Predictions of a model fitted to DFT for known or invented materials (not first-principles results):

(100) Au2 Ga2 Mn4 N1 surface (I4/mmm) by ML-r²SCAN -> surface energy σ 1.10 J m-2
(01-1) C₃₀H₂₆N₄S₄ surface (P-1) by ML-r²SCAN+rVV10 -> surface energy σ 0.11 J m-2